ML-r²SCAN predicts that Eu<sub>3</sub>Fe<sub>6</sub>Co<sub>3</sub>Si<sub>7</sub> (No. 12) has a lowest bare plasma energy over all polarisations of 1.40 eV. ML-r²SCAN predicts that Ca<sub>3</sub>LaZn<sub>3</sub>GaSi<sub>2</sub> (No. 99) has a lowest bare plasma energy over all polarisations of 1.28 eV. ML-r²SCAN gives Sc<sub>2</sub>TaBIr<sub>11</sub>PdPt (No. 63) a lowest bare plasma energy over all polarisations of 2.87 eV. ML-r²SCAN gives Eu2YNi9 (R-3m) a lowest bare plasma energy over all polarisations of 2.31 eV. ML-r²SCAN gives MoNi<sub>2</sub>Ru (No. 119) a lowest bare plasma energy over all polarisations of 4.15 eV. ML-r²SCAN gives Ir<sub>8</sub>Mg<sub>2</sub>Sn (No. 12) a lowest bare plasma energy over all polarisations of 2.44 eV. ML-r²SCAN+rVV10 predicts that TlAgSe<sub>2</sub> (No. 122) has a lowest bare plasma energy over all polarisations of 0.84 eV. ML-r²SCAN predicts that GeSn<sub>3</sub> (No. 38) has a lowest bare plasma energy over all polarisations of 2.63 eV. ML-r²SCAN gives LiZn4Cu8Rh16Au7 (P1) a lowest bare plasma energy over all polarisations of 2.79 eV. ML-r²SCAN predicts that Ti3Ni4Si4 (Immm) has a lowest bare plasma energy over all polarisations of 1.23 eV. ML-r²SCAN gives LaGe<sub>2</sub>PdPtAu (No. 105) a lowest bare plasma energy over all polarisations of 3.70 eV. ML-r²SCAN predicts that Ta2Sc5SiB2 (P4/mbm) has a lowest bare plasma energy over all polarisations of 1.84 eV. ML-r²SCAN predicts that Rh9Zn2Mg (P4/mmm) has a lowest bare plasma energy over all polarisations of 4.74 eV. ML-r²SCAN+rVV10 predicts that Ni<sub>3</sub>CoTe<sub>8</sub> (No. 12) has a lowest bare plasma energy over all polarisations of 3.20 eV. ML-r²SCAN predicts that Cu<sub>3</sub>ZrSe<sub>4</sub> (No. 38) has a lowest bare plasma energy over all polarisations of 2.03 eV. ML-r²SCAN predicts that WTaRuRh (Pmmm) has a lowest bare plasma energy over all polarisations of 6.82 eV. ML-r²SCAN+rVV10 predicts that WMoTeSe<sub>2</sub>S (No. 156) has a lowest bare plasma energy over all polarisations of 0.59 eV. ML-r²SCAN gives Sc<sub>4</sub>Ru<sub>2</sub>PtPd (No. 166) a lowest bare plasma energy over all polarisations of 4.57 eV. ML-r²SCAN gives Rb<sub>2</sub>F (No. 164) a lowest bare plasma energy over all polarisations of 1.16 eV. ML-r²SCAN predicts that ScClGa (P63mc) has a lowest bare plasma energy over all polarisations of 0.82 eV. ML-r²SCAN predicts that TiTa5Ru6 (Immm) has a lowest bare plasma energy over all polarisations of 3.43 eV. ML-r²SCAN predicts that Ni8Ti2Bi (C2/m) has a lowest bare plasma energy over all polarisations of 2.38 eV. ML-r²SCAN predicts that CaIr2Ge2 (I4/mmm) has a lowest bare plasma energy over all polarisations of 3.86 eV. ML-r²SCAN predicts that ScZrRh<sub>4</sub>Ga<sub>2</sub> (No. 187) has a lowest bare plasma energy over all polarisations of 3.02 eV. ML-r²SCAN predicts that Sr<sub>2</sub>NiZnGa<sub>2</sub> (No. 72) has a lowest bare plasma energy over all polarisations of 2.13 eV. ML-r²SCAN predicts that CuAg<sub>14</sub>Ir<sub>9</sub>W<sub>3</sub> (No. 123) has a lowest bare plasma energy over all polarisations of 2.62 eV. ML-r²SCAN gives Y<sub>5</sub>NiIr<sub>4</sub> (No. 123) a lowest bare plasma energy over all polarisations of 3.77 eV. ML-r²SCAN predicts that Ni<sub>9</sub>AuAl<sub>2</sub> (No. 123) has a lowest bare plasma energy over all polarisations of 3.75 eV. ML-r²SCAN gives SrZn<sub>3</sub>Ga<sub>19</sub>Ge<sub>2</sub>N (No. 119) a lowest bare plasma energy over all polarisations of 3.02 eV. ML-r²SCAN gives Sn<sub>2</sub>Mg<sub>3</sub>Ag<sub>2</sub> (No. 182) a lowest bare plasma energy over all polarisations of 3.30 eV. ML-r²SCAN+rVV10 predicts that Sc<sub>4</sub>SiBiSe<sub>2</sub> (No. 10) has a lowest bare plasma energy over all polarisations of 3.12 eV. ML-r²SCAN gives Zn<sub>2</sub>Ga<sub>5</sub> (No. 15) a lowest bare plasma energy over all polarisations of 7.80 eV.